Machine-learning estimates, not calculations

- c-indium sesquioxide, Ga–Cu defect pair (Ga_In–Cu_i): ML-HSE06 Eb (Ga_In^{0} + Cu_i^{+} → (Ga_In–Cu_i)^{+}, > 0 is attractive) 0.39 eV
- alpha-quartz SiO2 in P3221, As on Si's site next to Ca on Si's site: surrogate HSE06 (remark: shallow levels aren't counted) transition level ε(+/2+) measured from the VBM 0.55 eV